Approximate values from a learned model.

ML-r2SCAN+rVV10 with HSE06 band edges predicts that Zr-ended CaZrO3 (010) (orthorhombic perovskite structure) with a Zn (0001) overlayer has an electron barrier of 2.07 eV.

ML-DFT-HSE06 predicts that BaCeN2 (barium cerium nitride) (P6_3/mmc, #194) has an electronic permittivity of 8.2.

ML-DFT-r2SCAN gives Ni2PdPtO6 (nickel palladium platinum oxide) (R3, #146) (temp. 300 K) an isotopically pure lattice thermal conductivity of 24.1 W/(m K).

ML-DFT-r2SCAN gives a-SiO2/a-HfO2 (oxide layer: 75% Pm + 25% Pb) (remark: a learned potential made the glass; this method failed a lab check; the HfO2 is largely crystalline) a threshold shift of -0.669 V.

ML-DFT-r2SCAN gives a-Si0.9Ti0.1O1.357N0.429 (remark: a learned potential made the glass) a formation energy of -2.40 eV/atom.

ML-r2SCAN+rVV10 predicts that BeAl2O4 (101) (olivine structure) with a Bi (0001) overlayer (remark: this method failed a lab check) has a work of separation of 0.38 J/m².

ML-DFT-r2SCAN gives Cs4KF5 (cesium potassium fluoride) (I4/m, #87) an electron effective mass of 0.46 m_e.

ML-r2SCAN+rVV10 with HSE06 band edges predicts that a missing S atom (v_S) in Cd3S2Se (Cc, #9) (growth conditions giving the lowest defect formation energy) (remark: further charges may be stable) has a formation energy with Fermi level in mid gap of 1.26 eV.